Ga2Bi3Ru5Se2S3 (#4), neutral Bi vacancy, Bi-rich chemical potentials by ML-r2SCAN+rVV10 => ΔEf 2.8 eV
amorphous Co57Si38Ca5 oxide by ML-r2SCAN (remark: a learned potential made the glass) => static dielectric constant 8
RuI3 (#148), substitutional Dy impurity at the Ru site by ML-r2SCAN+rVV10 with HSE06 band edges (remark: further charges may be stable; 4f levels left out) => acceptor ionization energy (0/-1) 0.9 eV
lanthanum scandate (001) covered by SrCaSn (001) by ML-r2SCAN+rVV10 with HSE06 band edges => valence band discontinuity ΔEv (positive if higher in SrCaSn) 4.2 eV
KSb (#19) by ML-HSE06 => predicted VBM–CBM gap 1.2 eV
Zn0.6875Cd0.3125Se/Al0.5Ga0.5As on GaAs(001) by ML-HSE06 with spin–orbit coupling (remark: this method failed a lab check) => valence band discontinuity ΔEv (positive if higher in Zn0.6875Cd0.3125Se) -0.6 eV
aluminum arsenide/Hg0.4375Zn0.25Mg0.3125S0.5Se0.5 heterojunction (substrate: InP(001)) by ML-HSE06 with spin–orbit coupling (remark: this method failed a lab check) => valence band discontinuity ΔEv (positive if higher in AlAs) 0.6 eV
Zn4TeSe3 (#215), migration of the Se interstitial, path: the easiest by ML-r2SCAN on a learned potential's paths => E_mig 0.5 eV